Machine-learning estimates, not calculations

Within surrogate r2SCAN+rVV10, a film of Nb$_{3}$S$_{4}$(11$\bar{2}$0) (P6$_{3}$/m) on Ni(111) (Fm$\bar{3}$m) is found to have an ideal work of separation of 1.99 J m-2.

a film of V$_{2}$AlC(0001) (P6$_{3}$/mmc) on Ta(100) (Im$\bar{3}$m) was studied in surrogate r2SCAN+rVV10, where its ideal work of separation equals 4.53 J m-2.